Machine-learning estimates, not calculations

Compound  Method  Remark  Work of separation [J/m²]
Nb₃S₄ (112̄0)/CaGeN₂ (100)  estimated r²SCAN+rVV10  this method failed a lab check: work of separation  1.81
P-421c Pd4Se(001) on Pm-3m HoHg(110)  estimated r²SCAN+rVV10  -  3.54
CrB-type YSi (010) with an Au (001) overlayer  estimated r²SCAN+rVV10  this method has passed no lab check, and failed one on pairs that react  2.6
Sr₃SnO (100)/Ti₂AlN (0001)  estimated r²SCAN+rVV10  -  2.14
RuSb₂ (110)/GdScO₃ (100)  estimated r²SCAN+rVV10  -  0.69
MnBi (101̄0)/Cu₃Au (110)  estimated r²SCAN+rVV10  -  1.65
Mo₂N (101)/ZrSi₂ (010)  estimated r²SCAN+rVV10  -  4.93
MgCu₂ (110)/β-MoTe₂ (001)  estimated r²SCAN+rVV10  -  1.25
Cmcm Hf3AlN(021) on P63/mcm Ta5N6(10-10)  estimated r²SCAN+rVV10  -  3.92
ZnSiO₃ (110)/Ar (111)  estimated r²SCAN+rVV10  -  0.17
Pnma BaI2(001) on R-3m Ba3Nb2O8(0001)  estimated r²SCAN+rVV10  -  0.57
Fm-3m CoSi2(110) on Cmcm BaPd(111)  estimated r²SCAN+rVV10  -  2.18
Cu3Au(111) on WB(110) (α-MoB structure)  estimated r²SCAN+rVV10  this method has passed no lab check, and failed one on pairs that react  2.94
PrB₆ (111)/VNi₃ (112)  estimated r²SCAN+rVV10  -  3.24
Fd-3m LaPt2(111) on Fd-3m HfW2(111)  estimated r²SCAN+rVV10  -  4.77
Tl (101̄1)/hexagonal MoTe₂ (0001)  estimated r²SCAN+rVV10  this method failed a lab check: work of separation  0.52
PtTe₂ (0001)/RbDyO₂ (0001)  estimated r²SCAN+rVV10  this method failed a lab check: work of separation  0.29
NiGe (001)/Bi₂TeO₆ (010)  estimated r²SCAN+rVV10  this method failed a lab check: work of separation  1.73
Pm-3m YPd3(100) on Fm-3m SrSe(100)  estimated r²SCAN+rVV10  this method failed a lab check: work of separation  1.27
Zn₂PN₃ (100)/SrMg₂Sb₂ (0001)  estimated r²SCAN+rVV10  -  1.1
Pm-3m RbGeI3(100) on Fm-3m MgO(100)  estimated r²SCAN+rVV10  -  0.24
NbPd₃ (112)/GaF₃ (101̄4)  estimated r²SCAN+rVV10  this method failed a lab check: work of separation  1.33
MgWO₄ (010)/CaCrO₄ (101)  estimated r²SCAN+rVV10  -  0.66
ThSe (100)/CuSbS₂ (001)  estimated r²SCAN+rVV10  this method failed a lab check: work of separation  2.01